# Surrogate-model predictions for known or invented materials

ML-r²SCAN gives tetragonal RuNi2Sr [#123] a Drude plasma energy ħΩ_p of 3.88 eV.
ML-r²SCAN predicts that orthorhombic Pd5Co3 [#65] has a Drude plasma energy ħΩ_p of 5.70 eV.